Estimates, from a fitted model

# ML-estimated bandgap [eV]; ML-estimated bulk modulus [GPa]
Gd₄TiSe₄N₃.₂O₀.₈ 0.80 88
Rb0.7Cs0.3Cl 8.15 16.7
BaAlGe₀.₅Si₀.₅H 0.66 45.6
Nd₃GaCuSe₇ 1.82 60
ZnPO 1.97 84
Cs₁.₂₅K₀.₇₅PdCl₆ 1.85 13.0
Al₀.₅₆Sc₀.₄₄N 4.18 170
Cd₂InCoSe₄ 1.32 47.9
Sb₂S₀.₆Se₂.₄ 1.20 29.6
MgMnH₉ 3.47 30.0
Ba₂FeGe₂S₇ (P-42₁m, tetragonal) 2.22 41.1
Ge₀.₈Cr₀.₂Te 0.35 38.6
Al₀.₁₂Ga₀.₃₈In₀.₅P₀.₈Sb₀.₂ 1.51 72
Cu₀.₅Zn₀.₅In₂O₄ 2.35 164
ZnIn₂O₃.₇Br₀.₃ 3.17 153
V₂Ga₂PtS₁₀ 1.07 33.7
Hg0.98Zn0.02S 1.43 38.8
LaZn₂.₇Cd₀.₃P₃ 0.47 70
K0.15Cs1.85NaVCl6 2.61 20.6
BiGaSe₂O 1.17 48.0
TbH₆C₆SCs₀.₉₁N₀.₀₉O₈ 3.69 22.1
Na₃PrSb₂ 0.72 33.4
Eu2.8Sr0.2Fe5O12 1.96 151
SnH₅CCl₂.₅₅Br₀.₄₅N₂ 3.23 11.1
La₂₅FeO₃₉ 3.93 116
PbTe2CoFeO8 2.29 75
Mg₀.₉₉Fe₀.₀₁O 5.95 166
Zn0.96TeNi0.04 2.00 47.9
Mn₀.₈Cu₀.₂Br₂ 3.04 18.0
Ca₇B₃O₉F₅ 6.50 90
Ga₁.₉₅Cu₀.₀₅O₃ 4.60 189
MnSe₀.₉₅S₀.₀₅ 2.92 51